Estimated by a model fitted to DFT

compound, theory, remark, work of separation [J/m2]
Hf(10-10) (P63/mmc)/CdP2(110) (Pna21) junction, estimated r2SCAN+rVV10, this method failed a lab check: work of separation, 2.46